Output of a DFT surrogate (not simulated directly).

ML-DFT-HSE06 run on NiZnHf2Na4O8 [P-1] finished: reflectivity below the band gap = 0.090
ML-DFT-r2SCAN run on ordered Cs1.5K0.5HfO3 [P21/m], 300 K finished: median heat-carrier MFP = 4.8 nm
ML-r2SCAN+rVV10 with HSE06 band edges run on orthorhombic CrB(010)/perovskite CaSnO3(001) Schottky contact (remark: this method failed a lab check) finished: p-type Schottky barrier = 3.71 eV
ML-DFT-r2SCAN run on MgBe4SnC2 [P-6m2] finished: electronic density of states at the Fermi level N(EF) = 0.121 per eV per atom
ML-r2SCAN+rVV10 run on amorphous Hf86Si14 oxide (remark: a learned potential made the glass) finished: mean coordination of the cations = 6.05
ML-DFT-HSE06 run on BaZn2P2 [P-3m1], (10-11) surface, from the bulk band edges finished: E_vac − E_CBM = 2.58 eV
ML-DFT-r2SCAN run on Pr4Li5Si4O16F [I-4] finished: ΘD from the first moment of the phonon DOS = 808 K
ML-DFT-r2SCAN run on Pd2TiCa2Se8 [Fmmm], 300 K finished: median heat-carrier MFP = 13.8 nm